Machine-learning estimates (not simulated directly):

- Ca5La4In2Sb2As3 (space group P4mm, No. 99): ML-DFT (r2SCAN) energy of formation -1.23 eV/atom
- V5Hf4C2 (space group I4/mmm, No. 139): ML-DFT (PBEsol) energy of formation -0.26 eV/atom
- SnO(SO4) (space group C2/c, No. 15): ML-DFT (r2SCAN) energy of formation -1.52 eV/atom
- ScZn3As3 (space group Ama2, No. 40): ML-DFT (r2SCAN) energy of formation -0.56 eV/atom
- KSrBi2 (space group C2/m, No. 12): ML-DFT (r2SCAN) energy of formation -0.70 eV/atom
- Y3As4 (space group P4/mnc): ML-revTPSS energy of formation -1.28 eV/atom
- ZnF2 (space group P-3): ML-DFT (r2SCAN) energy of formation -2.55 eV/atom
- EuPtIn (space group Pnma, No. 62): ML-DFT (r2SCAN) energy of formation -0.99 eV/atom
- LaRh3GaB (space group Cmcm): ML-DFT (r2SCAN) energy of formation -0.80 eV/atom
- CaTi5O11 (space group Pnma): ML-r2SCAN+U energy of formation -3.35 eV/atom
- Eu8In3Ag7Te7Pt7 (space group F-43m, No. 216): ML-r2SCAN+D4 energy of formation -0.88 eV/atom
- BeAl2Te6Se7 (space group Pc, No. 7): ML-DFT (r2SCAN) energy of formation -0.40 eV/atom